# Learned estimates of DFT results for possibly hypothetical materials

According to ML-r2SCAN, WSeO6 (No. 14) has an electronic contribution to the dielectric constant from r2SCAN of 5.24.

At the ML-HSE06 level, Mg2SnGeP4 (No. 82) shows a high-frequency dielectric constant of 7.94.

At the ML-HSE06 level, Li5CoO4 (P2/c) shows a high-frequency dielectric constant of 3.57.

According to ML-HSE06, on the structure from r²SCAN+rVV10, In2Te5 (I4/m) has an ε∞ (HSE06) of 11.9.